lithium magnesium aluminum sulfide (LiMg2AlS4) (#31), O substituting for S (O_S) by ML-r²SCAN with HSE06 band edges (remark: further charges may be stable) => transition level above valence band (0/-1) 4.79 eV
triboron silicide (#74), In substituting for Si (In_Si) by ML-r²SCAN with HSE06 band edges (remark: further charges may be stable) => transition level above valence band (0/-1) 1.38 eV
calcium zirconium oxide (Ca2ZrO4) (#55), Li substituting for Ca (Li_Ca) by ML-DD-RSH-CAM (remark: further charges may be stable) => transition level above valence band (0/-1) 1.86 eV
strontium bismuth fluoride (Sr2BiF) (#14), Bi-on-F antisite defect (Bi_F) by ML-r²SCAN+rVV10 with HSE06 band edges (remark: further charges may be stable) => transition level above valence band (0/-1) 1.28 eV
Cs3HF2 (#139), H vacancy defect (Vac_H) by ML-HSE06 (remark: further charges may be stable) => transition level above valence band (0/-1) 3.83 eV
strontium gallium tantalate (#87), I substituting for O (I_O) by ML-r²SCAN with HSE06 band edges (remark: further charges may be stable) => transition level above valence band (0/-1) 4.85 eV
Tb3CuSiSe7 (#173), Mg substituting for Tb (Mg_Tb) by ML-r²SCAN with HSE06 band edges (remark: further charges may be stable; 4f levels left out) => transition level above valence band (0/-1) 0.41 eV
calcium zinc antimonide (CaZn2Sb2) (#164), Co substituting for Zn (Co_Zn) by ML-r²SCAN+rVV10 with HSE06 band edges (remark: further charges may be stable) => transition level above valence band (0/-1) 0.16 eV
shandite Co3InSnS2, N substituting for S (N_S) by ML-r²SCAN with HSE06 band edges (remark: further charges may be stable) => transition level above valence band (0/-1) 0.25 eV
radium bismuth oxide (RaBi2O4) (#88), Ra-on-Bi antisite defect (Ra_Bi) by ML-HSE06 (remark: further charges may be stable) => transition level above valence band (0/-1) 1.01 eV
boron monosulfide (#166), N substituting for S (N_S) by ML-r²SCAN+rVV10 with HSE06 band edges (remark: further charges may be stable) => transition level above valence band (0/-1) 0.73 eV
CsAsSe2 (#61), O substituting for As (O_As) by ML-HSE06 (remark: further charges may be stable) => transition level above valence band (0/-1) 0.73 eV
silver beryllium tin selenide (Ag2BeSnSe4) (#82), Se vacancy defect (Vac_Se) by ML-r²SCAN+rVV10 with HSE06 band edges (remark: further charges may be stable) => transition level above valence band (0/-1) 1.44 eV
calcium bismuth selenide (Ca2Bi2Se5) (#164), Cd substituting for Bi (Cd_Bi) by ML-DD-RSH-CAM (remark: further charges may be stable) => transition level above valence band (0/-1) 0.02 eV
barium hafnium titanium oxide (Ba2HfTiO6) (#99), Ce substituting for Hf (Ce_Hf) by ML-r²SCAN with HSE06 band edges (remark: further charges may be stable) => transition level above valence band (0/-1) 3.24 eV
BaMn2Ge4S6 (Pbca), Bi on S's site by ML-HSE06 (remark: further charges may be stable) => transition level above valence band (0/-1) 0.81 eV
barium calcium aluminum arsenide (Ba2CaAl2As4) (#12), C substituting for As (C_As) by ML-HSE06 (remark: further charges may be stable) => transition level above valence band (0/-1) 0.02 eV
magnesium zinc tungsten oxide (MgZn2WO6) (#146), Zn vacancy defect (Vac_Zn) by ML-DD-RSH-CAM (remark: further charges may be stable) => transition level above valence band (0/-1) 2.07 eV
manganese tetraphosphide (#2), O substituting for P (O_P) by ML-r²SCAN with HSE06 band edges (remark: further charges may be stable) => transition level above valence band (0/-1) 1.15 eV
Hf3TiO8 (I-42m), Ho on Hf's site by ML-DD-RSH-CAM (remark: further charges may be stable; 4f levels left out) => transition level above valence band (0/-1) 1.35 eV
Hf5Zn3P2W4O30 (#13), W-on-Hf antisite defect (W_Hf) by ML-HSE06 (remark: further charges may be stable) => transition level above valence band (0/-1) 4.07 eV
Mg2AlBSe4 (#82), vanadium substituting for Mg by ML-r²SCAN with HSE06 band edges (remark: further charges may be stable) => transition level above valence band (0/-1) 2.68 eV
calcium iridium phosphide (CaIr2P2) (#154), Ga substituting for P (Ga_P) by ML-r²SCAN with HSE06 band edges (remark: further charges may be stable) => transition level above valence band (0/-1) 0.01 eV
Ca3Zr3Pt7PbO23 (#5), Pt vacancy defect (Vac_Pt) by ML-r²SCAN with HSE06 band edges (remark: further charges may be stable) => transition level above valence band (0/-1) 0.44 eV
BaGeSi3O9 (#188), Na substituting for Ba (Na_Ba) by ML-HSE06 (remark: further charges may be stable) => transition level above valence band (0/-1) 0.60 eV
Po2O3F2 (P-1), N on O's site by ML-r²SCAN+rVV10 with HSE06 band edges (remark: further charges may be stable) => transition level above valence band (0/-1) 1.42 eV
ZnIn2SiAs4 (I-4), interstitial Zn by ML-HSE06 (remark: further charges may be stable) => transition level above valence band (0/-1) 1.43 eV
Ca3GeSe2S2 (#9), Se-on-Ca antisite defect (Se_Ca) by ML-HSE06 (remark: further charges may be stable) => transition level above valence band (0/-1) 0.91 eV
yttrium oxide fluoride (#14), C substituting for O (C_O) by ML-DD-RSH-CAM (remark: further charges may be stable) => transition level above valence band (0/-1) 5.02 eV
lanthanum silver gallium selenide (La2AgGaSe5) (#36), Ga vacancy defect (Vac_Ga) by ML-HSE06 (remark: further charges may be stable) => transition level above valence band (0/-1) 0.41 eV
Cu2CdSnSe2S2 (C2), Ba on Sn's site by ML-HSE06 (remark: further charges may be stable) => transition level above valence band (0/-1) 0.12 eV
LiTaCu2Ge3S10 (C2/c), Li vacancy by ML-HSE06 (remark: further charges may be stable) => transition level above valence band (0/-1) 0.21 eV